compound	space group	theory	ρ0 × λ [×10⁻¹⁶ Ω m²]
NdMn12B6	R-3m, no. 166	ML-r2SCAN	26.9
Zr2Fe3Ga4	Cmce	ML-r2SCAN	21.7
Y3VS2	P4/mmm	ML-r2SCAN+rVV10	38.7
MoSc3Rh4	I4/mmm	ML-r2SCAN	15.2
Ca5Pt2Au	I4/mcm	ML-r2SCAN	26.6
La2CuGa	P21/m, no. 11	ML-r2SCAN	31.3
Hf8V3Fe4Rh	P4/mmm, no. 123	ML-r2SCAN	25.0
Se2AgAu	P4mm, no. 99	ML-r2SCAN	31.5
Zn2Fe2Pd7Rh2	Pmc21, no. 26	ML-r2SCAN	17.6
Ti3S4	P63/m, no. 176	ML-r2SCAN	54.5
Nb2Fe3Zn	R-3m, no. 166	ML-r2SCAN	16.2
Al2VB6	P6/mmm, no. 191	ML-r2SCAN	17.8